Output of a DFT surrogate (not calculations)

ML-r2SCAN with hybrid band edges run on a-Y₀.₆Ca₀.₄O₁.₃ deposited on InGaAs₂ (remark: a learned potential made the glass; this method failed a lab check) finished: electron barrier height = 2.45 eV
ML-r2SCAN with hybrid band edges run on a-Ga₀.₅Hf₀.₅O₁.₅As₀.₁₇ deposited on Si (remark: a learned potential made the glass; this method failed a lab check) finished: electron barrier height = 0.79 eV
ML-r2SCAN with hybrid band edges run on a-Al₀.₈Sn₀.₂O₁.₆ deposited on 4H-SiC (remark: a learned potential made the glass; this method failed a lab check) finished: electron barrier height = -0.36 eV
ML-r2SCAN with hybrid band edges run on a-Y₀.₇Ti₀.₃O₁.₂N₀.₃ deposited on InGaP₂ (remark: a learned potential made the glass; this method failed a lab check) finished: electron barrier height = 1.33 eV